ML estimates for possibly hypothetical materials (not simulated directly)

At the ML-r2SCAN with HSE06's shift level, amorphous Si53Zn26B21 oxide (remark: a learned potential made the glass; this method failed a lab check) shows an estimated optical gap E$_{opt}$ from Tauc extrapolation of 5.0 eV.
At the ML-r2SCAN level, a (10$\bar{1}$1) slab of K$_2$BaHfW$_2$O$_9$ (space group P3m1, #156) shows a r²SCAN adsorption energy of H of -0.6 eV.
According to ML-r2SCAN on a learned potential's paths, boron vacancy (V$_\text{B}$) diffusion in Ru$_4$Al$_3$B$_2$ (space group P4/mmm, #123) (path: the easiest) has a migration energy barrier of 2.3 eV.
At the ML-r2SCAN+rVV10 level, a (20$\bar{1}$) slab of La$_3$Ir$_4$Ga$_7$ (space group C2/m, #12) shows a WF of 3.7 eV.
According to ML-r2SCAN+rVV10, Be$_2$Al$_6$Zn$_2$Te$_{12}$S (space group P1, #1) has a modulus of rigidity (G) of 25 GPa.
According to ML-r2SCAN+D3, SiAsSeS glass (atomic ratio Si:As:Se:S = 10:38:22:30) (remark: a learned potential made the glass) has an estimated gap without tail states of 2.0 eV.
At the ML-HSE06 level, Tl2ZnCuBi2O8 (space group I41/amd) shows an electronic dielectric constant of 5.6.
At the ML-HSE06 level, C on N's site in GaAl3N4 (space group Pmn21) (remark: further charges may be stable) shows a (0/-) defect level above the top of the valence band of 1.6 eV.
At the ML-r2SCAN+rVV10 level, orthorhombic InS(010) on an orthorhombic Cd$_2$GeAs$_4$(001) substrate (remark: this method failed a lab check) shows an ideal work of separation (W$_{sep}$) of 0.7 J/m^2.
According to ML-r2SCAN+rVV10, the Ni$_2$Si(100) (Co2Si type)–CuPd(110) interface (remark: this method failed a lab check) has a separation work of 3.5 J/m^2.
According to ML-HSE06, LaAl$_3$O$_6$ (space group C2/c, #15) has an estimated band gap E$_g$ of 5.8 eV.
At the ML-r2SCAN level, glassy FeBaSi (atomic ratio Fe:Ba:Si = 58:33:9) (remark: a learned potential made the glass) shows a ΔE$_{form}$ of 0.0 eV/atom.
At the ML-r2SCAN+rVV10 level, SrV$_2$O$_5$ (space group Pmmn, #59) shows a compression modulus of 81 GPa.
According to ML-r2SCAN, a (11$\bar{2}$3) slab of CsInO$_2$ (space group R$\bar{3}$m, #166) has a valence band maximum below the vacuum level of 3.3 eV.
At the ML model of a learned potential level, Si–Al–O–N glass (25.1 at.% Si, 13.5 at.% Al, 43.6 at.% O and 17.8 at.% N) shows a density of 2.7 g/cc.
According to ML-r2SCAN+rVV10 with HSE06 band edges, P4/mbm YB4(100) on I4/mcm TlInTe2(100) (remark: this method failed a lab check) has an n-type Schottky barrier of 0.1 eV.